Surrogate-model predictions

| formula | space group | theory | estimated band gap [eV] |
|---|---|---|---|
| Rh2UGe2 | P4/nmm, #129 | ML-DFT (r2SCAN) | 0.00 |
| CdCoO3 | R-3 | ML-r2SCAN+rVV10 | 0.55 |